The numbers that follow are not calculations or measurements: all are machine-learned estimates of what the specified method would give. Some random noise has been added.

According to ML-predicted HSE, the binding energy (positive if they attract) (between neutral defects) for a vacancy of O next to interstitial Sc in rutile TiO2 (P42/mnm) equals -0.92 eV.
Entry for the Bi-on-Si substitution located at the SiGe(110)/La3In boundary (remark: an idealized interface): ML-predicted r²SCAN solute segregation energy (energy with the dopant at its preferred interface site less that with it in the semiconductor) = -1.6 eV.
We report the ML-predicted HSE E_bind for neutral pair from neutral constituents (isolated defects minus complex) for an interstitial boron atom next to an interstitial sodium atom in diamond cubic silicon (Fd-3m) as 2.1 eV.
The ML-predicted HSE value of the binding energy of the complex (positive = bound) for neutral defects for Sc_{Zr}–Si_{O} in monoclinic ZrO₂ is 1.2 eV.
What does ML-predicted HSE give for the binding energy (positive if they attract) (between neutral defects) of Zn_i–Pd_Ge in diamond-cubic germanium (Fd-3m, no. 227)? 2.4 eV.
Checked the ML-predicted r²SCAN relaxed work of separation (cost per unit area of detaching the film, with the impurity on the more favourable face) for Os(0001) on PbF2(110) with 7.1e14 atoms/cm² of O trapped beneath the film (remark: not checked against measurements) and got 0.2 J m⁻².
ML-predicted HSE predicts the interstitial binding energy (relative to the existing neutral cluster and a distant neutral interstitial, positive if bound) for an extra Cl atom between lattice sites trapped by the Zn2V cluster in diamond cubic elemental silicon (Fd-3m, no. 227) to be 4.86 eV.
If you need the interfacial work of separation (both surfaces relaxed, impurity retained by the one that binds it more strongly) for the interface between Au(111) and TaSi2(11-21) containing an amount of B equivalent to 2/3 ML (remark: not checked against measurements), ML-predicted r²SCAN gives 1.7 J m⁻².
The short answer is that the ML-predicted r²SCAN film-substrate work of separation (including relaxation, with the impurity remaining on the surface where it is more stable) for TiC(110) covered first with 9.5 atoms of N per square nanometre and then with Co(0001) (remark: not checked against measurements) is 3.7 J m⁻².
As for Ru(0001)/LiTaO3(10-10) with 3.6e14 H atoms per square centimetre between film and substrate (remark: not checked against measurements), the relaxed work of separation (impurity left on the energetically preferred surface) with ML-predicted r²SCAN comes out at about 0.62 J m⁻².
The ML-predicted HSE prediction for the binding energy (drop in energy from two distant neutral defects to one neutral pair) of a pair of adjacent defects in WSe2 monolayer comprising a single Hf adatom and an extra Ru atom on the monolayer is 2.1 eV.
According to ML-predicted HSE, the E_bind (energy cost of separating the pair) for neutral defects for Sr_{Zn}–Sb_{O} in indium gallium zinc oxide (P2/m, ordered alloy structure) equals 0.0 eV.
